Surrogate-model predictions for real and hypothetical materials

B₁₀F₁₂Se₄ [P-4m2] | ML-r²SCAN+rVV10 | conduction-band effective mass: 0.84 mₑ
Zn₃Hf₄Ge [Pmm2] | ML-r2SCAN | estimated electronic band gap: 0.00 eV
PtRh gate on HfO₂ | ML-r2SCAN (remark: a learned potential made the glass; this method failed a lab check) | Φ_m,eff: 4.94 eV
W3GaAl3Ge2 [C2] | ML-r2SCAN | free-carrier plasma frequency: 2.81 eV
CrBe gate on ZrO₂ | ML-r2SCAN (remark: a learned potential made the glass; this method failed a lab check) | Φ_m,eff: 3.96 eV
TaDy₆SbO₁₄ [P-1] | ML-r²SCAN+U and HSE06 | static dielectric constant: 21.3
Mo₂N/InAlAs₂(001) contact | ML-r2SCAN | interface energy per unit area: 1.00 J/m2
cesium copper trichloride (CsCuCl₃) [C2/c] | ML-r²SCAN+U+rVV10 | conduction-band effective mass: 15.5 mₑ